Output of a DFT surrogate for possibly hypothetical materials (not calculations):

Li7K16NbO32 [Cm] | ML-DFT-r2SCAN | E_f: -1.34 eV atom⁻¹
CaSr3Rh4 [R-3m], (0001) surface | ML-DFT-r2SCAN | work function Φ: 2.40 eV
MnCrC2 [P321] | ML-DFT-PBEsol | bulk modulus B: 320 GPa
LiZnAsO4 (10-14) [R3], from the bulk band edges | ML-DFT-HSE06 | valence band maximum below the vacuum level: 8.95 eV
BiFe2CrO6 [R3], vacancy on the O sublattice | ML-DFT-HSE06 (remark: further charges may be stable) | acceptor ionization energy (0/-): 2.30 eV
AlAs/SiGe (Ge fraction 0.21875) interface on Ge(001) | ML-HSE06 + SOC (remark: this method failed a lab check) | ΔE_c (second layer relative to the first layer): -0.52 eV
β-AlGaO3/β-(In0.125Ga0.875)2O3 interface on β-Al0.75In0.5Ga0.75O3(010) | an ML model of a dielectric-dependent hybrid + SOC (remark: this method failed a lab check) | ΔE_c (second layer relative to the first layer): -1.21 eV
La3Ga2Se7 [P3] | ML-HSE06, on the structure from r2SCAN+rVV10 | high-frequency dielectric constant (HSE06): 7.25
Mg15Cd2Rh6Au3 [P4/mmm] | ML-DFT-r2SCAN | shear modulus: 39.9 GPa
β-Al0.25In0.25Ga1.5O3/β-(In0.25Ga0.75)2O3 interface on β-Al0.25In0.25Ga1.5O3(−201) | an ML model of a dielectric-dependent hybrid + SOC (remark: this method failed a lab check) | ΔE_c (second layer relative to the first layer): -0.22 eV
Sr2MgTeO6 [R-3] | ML-DFT-r2SCAN | average electron effective mass: 0.44 m_e
Co15Ge12Rh5 [R32] | ML-DFT-PBEsol | bulk modulus B: 210 GPa
K3BN10 [I4/mcm] | ML-r2SCANh | static dielectric constant κ: 5.52
RbKAgSb [P2_1/m] | ML-r2SCAN+rVV10 | E_f: -0.46 eV atom⁻¹
BaTiO3/Ca0.5Pb0.5Sn0.5Ti0.5O3 interface on BaTiO3(001) | an ML model of a dielectric-dependent hybrid + SOC (remark: this method failed a lab check) | ΔE_c (second layer relative to the first layer): 1.08 eV
GeNbSbO5 [P2_1] | ML-r2SCAN+rVV10 | E_f: -2.04 eV atom⁻¹